Ba2YInAg (space group Cmcm) by ML-r2SCAN+rVV10 -> estimated energy band gap 0.00 eV
Er5Hf2Te12 (space group No. 1) by ML-r²SCAN (remark: 4f levels left out) -> estimated energy band gap 0.00 eV
MgB2C6 (space group No. 22) by ML-r²SCAN -> estimated energy band gap 0.46 eV
Ba2Sr3O5 (space group Immm) by ML-r²SCAN -> estimated energy band gap 2.86 eV